Learned estimates of DFT results for materials that may not exist (not simulated directly)

With ML-HSE06, we obtain for SrCaSmTcO₆ [Pc] (remark: 4f levels left out) a predicted electronic band gap of 1.62 eV.
With ML-HSE06, we obtain for Sr(OH)Cl [P63mc] a predicted electronic band gap of 6.53 eV.
Calculations on Zn₄AsPCl₂ [P2] with ML-HSE06 yield a predicted electronic band gap of 2.32 eV.
With ML-HSE06, we obtain for BaSrCaWO6 [P-1] a predicted electronic band gap of 4.46 eV.
Calculations on HfTiO4 [Cmmm] with ML-HSE06 yield a predicted electronic band gap of 3.71 eV.
With ML-HSE06, we obtain for Ca₃Yb₂MnO₁₀ [R3m] a predicted electronic band gap of 1.93 eV.
Calculations on FePt₃Ag₂ [Cmmm] with ML-HSE06 yield a predicted electronic band gap of 0.00 eV.
With ML-HSE06, we obtain for BiPaV₂O₈ [I4̄m2] a predicted electronic band gap of 2.04 eV.
With ML-HSE06, we obtain for CuGe₃AsP₇ [Pnma] a predicted electronic band gap of 0.87 eV.
With ML-HSE06, we obtain for Ca₃ScAlSiS₈ [Pc] a predicted electronic band gap of 3.63 eV.
With ML-HSE06, we obtain for Rb₂PbTe₃O₁₂ [R3̄m] a predicted electronic band gap of 2.44 eV.
With ML-DD-RSH-CAM with spin-orbit coupling, we obtain for TlSrCl₃ [Cmcm] a predicted electronic band gap of 6.14 eV.